Ta2NbPd2 (I4/mmm), (001) surface by ML-RPBE -> adsorption energy of Cl by RPBE -1.17 eV
Be₂K₃CsO₄ (R32), Nd on the K site by ML-HSE06 (remark: further charges may be stable; 4f levels left out) -> transition level above valence band (+1/0) 4.35 eV
AlAu₄Ag₂Ca (R3̄m) by ML-r2SCAN -> shear modulus 20.1 GPa
Al₄GaAs₅ (I4̄) by ML-r2SCAN -> electronic permittivity by r2SCAN 8.8
Zr₁₂Te₃PtO₃₂ (P4₂/m), temperature: 300 by ML-r2SCAN -> mean lattice thermal conductivity with one isotope of each element at 300 K by the Boltzmann equation in r2SCAN 3.20 W/(m K)
GaInCu₂S₄ (I4̄), Sn on the In site by ML-HSE06 (remark: further charges may be stable) -> transition level above valence band (0/-1) 1.56 eV
In0.8125Ga0.1875As/In0.1875Al0.8125Sb on In0.3125Al0.6875As(001) by ML-HSE06 + SOC (remark: this method failed a lab check) -> hole barrier from the first layer into the second -0.55 eV
YSi(010) deposited on Zr(101̄0) by ML-r2SCAN+rVV10 (remark: this method failed a lab check) -> work of separation 2.52 J/m²
As₇PSe₂₀ (R3m), N on the Se site by ML-HSE06 (remark: further charges may be stable) -> transition level above valence band (0/-1) 0.41 eV
In(101) deposited on LiF(110) by ML-r2SCAN+rVV10 with HSE06 band edges -> electron barrier 5.70 eV
Mn₁₂Sc₂P₇ (P6̄) by ML-r2SCAN -> shear modulus 81 GPa
LaSb₂As₂ (R3̄m) by ML-r2SCAN -> resistivity at 300 K 62 μΩ cm
K₂CaC₂O₆ (P2₁) by ML-r2SCAN -> static permittivity 6.8
WYHf glass (atomic ratio W:Y:Hf = 48:43:9) by ML-r2SCAN (remark: a learned potential made the glass) -> formation energy 0.37 eV/atom
Ti₅Se₄(100) deposited on TbHg(100), fit 4 by ML-r2SCAN+rVV10 (remark: this method failed a lab check) -> work of separation 1.63 J/m²
In₃AgP₂Se₂ (P4̄m2), antisite P on the Se sublattice by ML-r2SCAN+rVV10 with HSE06 band edges (remark: further charges may be stable) -> transition level above valence band (+1/0) 0.05 eV
Hf₂Sr₃ (100) (P4/mbm) by ML-r2SCAN -> work function 2.55 eV
In₂BeCd₄S₈ (I4̄m2), temperature: 300 by ML-r2SCAN+rVV10 -> mean lattice thermal conductivity with one isotope of each element at 300 K by the Boltzmann equation in r2SCAN 4.8 W/(m K)
Si₂Te₅ (110) (I4/m), from the bulk band edges by ML-r2SCAN+rVV10 -> ionization potential 5.11 eV
amorphous Al96Hf4 oxynitride with 80% N by ML-r2SCAN+rVV10 (remark: a learned potential made the glass) -> Young's modulus 222 GPa
NaTi11Ag3F24 (P-31m) by ML-r2SCAN -> shear modulus 17.1 GPa
Zn₂SiO₄ (010) (Pnma) by ML-r2SCAN+rVV10 -> surface energy 1.03 J/m²
MnMoTi₃ (Cmcm) by ML-r2SCAN -> bulk modulus 124 GPa
Zn₅Pt₂Sr (Immm) by ML-r2SCAN -> energy of formation -0.51 eV per atom